Machine-learning estimates

With ML-r2SCAN+rVV10 with HSE06 band edges, we obtain for AgMg(110)/Ta2O5(100) an n-type Schottky barrier height of 0.5 eV.
With ML-DFT-r2SCAN, we obtain for Bi2N2O6Zr3 in P-3m1 (300 K) a κ_lat without phonon-isotope scattering of 4 W/m-K.
Calculations on LaSn3(100) deposited on Te2O5(001) with ML-r2SCAN+rVV10 with HSE06 band edges (remark: this method failed a lab check) yield an n-type Schottky barrier height of 0.4 eV.
With ML-r2SCAN and r2SCAN+rVV10, we obtain for Bi3SbTe2S14 in Cc an ion-clamped dielectric constant of 9.
With ML-DFT-r2SCAN, we obtain for In9MgO20Ru2 in R-3 a ρ(300 K) of 115 μΩ-cm.
With ML-DFT-r2SCAN, we obtain for Al5BeRh6 in P4/mmm an estimated energy band gap of 0.0 eV.
Calculations on CMg4Si in R-3m with ML-r2SCAN+rVV10 yield a lattice contribution to the thermal conductivity at room temperature (directional average, single isotope per element, r2SCAN + BTE) of 11 W/m-K.
With ML-DFT-r2SCAN, we obtain for the AlCo4Ge(010) surface in Pmc2_1 an E_vac − EF of 4.6 eV.
Calculations on Ni(001) on C(0001) (graphite structure) with ML-r2SCAN+rVV10 (remark: this method failed a lab check) yield an interfacial cleavage energy of 0.7 J/m^2.
Calculations on Zr5Pb3 on O-terminated diamond(001) with ML-r2SCAN with HSE06 band edges (remark: this method failed a lab check) yield an n-type Schottky barrier height of 3.0 eV.
With ML-DFT-r2SCAN, we obtain for Rh as a dilute alloying solute in Pd (palladium) a solution energy relative to the elemental solute of 0.2 eV.
Calculations on W2CoTe4 in P-1 with ML-r2SCAN+rVV10 yield an E_form of -0.1 eV/atom.